Machine-learning estimates, not calculations

Calculations on a nearest-neighbor B$_{\mathrm{In}}$–Fe$_{\mathrm{In}}$ pair in bixbyite indium sesquioxide with ML-predicted HSE06 (remark: shallow levels aren't counted) yield a (1+/2+) charge transition level above the VBM of 0.32 eV.

With ML-HSE06, we obtain for a nearest-neighbor F$_{\mathrm{As}}$–Si$_{\mathrm{Ga}}$ pair in zinc-blende gallium(III) arsenide (remark: shallow levels aren't counted) a (3-/1-) charge transition level above the VBM of 1.34 eV.

With ML-estimated HSE06, we obtain for a nearest-neighbor O$_{\mathrm{N}}$–C$_{\mathrm{i}}$ pair in hexagonal gallium(III) nitride (remark: shallow levels aren't counted) a (0/1+) charge transition level above the VBM of 2.09 eV.

Calculations on a nearest-neighbor Cl$_{\mathrm{N}}$–F$_{\mathrm{N}}$ pair in c-boron nitride with ML-predicted HSE06 (remark: shallow levels aren't counted) yield a (2+/4+) charge transition level above the VBM of 2.1 eV.

Calculations on a nearest-neighbor V$_{\mathrm{Hf}}$–Be$_{\mathrm{i}}$ pair in ordered Hf$_{0.5}$Zr$_{0.5}$O$_2$ (Pc) (alloy in an ordered configuration) with estimated HSE06 (remark: shallow levels aren't counted) yield a (0/1+) charge transition level above the VBM of 1.28 eV.

With ML-predicted HSE06, we obtain for a nearest-neighbor Ag$_{\mathrm{Si}}$–P$_{\mathrm{Si}}$ pair in c-silicon (remark: shallow levels aren't counted) a (1-/0) charge transition level above the VBM of 0.85 eV.

With surrogate HSE06, we obtain for B on Be's site next to interstitial Cl in wurtzite BeO (P63mc) (remark: shallow levels aren't counted) a (4-/2-) charge transition level above the VBM of 8.63 eV.

With ML-HSE06, we obtain for a nearest-neighbor Mg$_{\mathrm{Zr}}$–Re$_{\mathrm{Zr}}$ pair in monoclinic zirconium oxide (remark: shallow levels aren't counted) a (1-/0) charge transition level above the VBM of 3.23 eV.

With ML-HSE06, we obtain for a nearest-neighbor Lu$_{\mathrm{Si}}$–O$_{\mathrm{i}}$ pair in α-quartz silicon dioxide (P3$_2$21) (remark: shallow levels aren't counted) a (0/1+) charge transition level above the VBM of 1.39 eV.

With ML-estimated HSE06, we obtain for C on In's site next to a vacancy of In in zinc-blende InP (F-43m) (remark: shallow levels aren't counted) a (1-/0) charge transition level above the VBM of 0.53 eV.

Calculations on a nearest-neighbor Nb$_{\mathrm{Si}}$–Si$_{\mathrm{Hf}}$ pair in hafnium orthosilicate (HfSiO$_4$) (I4$_1$/amd) with ML-estimated HSE06 (remark: shallow levels aren't counted) yield a (3-/2-) charge transition level above the VBM of 6.27 eV.

With surrogate HSE06, we obtain for a nearest-neighbor F$_{\mathrm{O}}$–S$_{\mathrm{O}}$ pair in ferroelectric orthorhombic hafnium dioxide (remark: shallow levels aren't counted) a (3-/1-) charge transition level above the VBM of 5.82 eV.

Calculations on a nearest-neighbor Ge$_{\mathrm{Si}}$–Si$_{\mathrm{i}}$ pair in 4H-silicon carbide with ML-HSE06 (remark: shallow levels aren't counted) yield a (0/1+) charge transition level above the VBM of 2.26 eV.

With ML-HSE06, we obtain for a nearest-neighbor As$_{\mathrm{Mo}}$–O$_{\mathrm{S}}$ pair in molybdenite (molybdenum(IV) sulfide) (P6$_3$/mmc) (remark: shallow levels aren't counted) a (1-/0) charge transition level above the VBM of 0.23 eV.

Calculations on Zr on Al's site next to interstitial Ni in α-Al2O3 (R-3c) with estimated HSE06 (remark: shallow levels aren't counted) yield a (3+/4+) charge transition level above the VBM of 0.3 eV.

Calculations on a nearest-neighbor Ag$_{\mathrm{Al}}$–In$_{\mathrm{Al}}$ pair in wurtzite aluminum nitride with estimated HSE06 (remark: shallow levels aren't counted) yield a (1-/0) charge transition level above the VBM of 1.23 eV.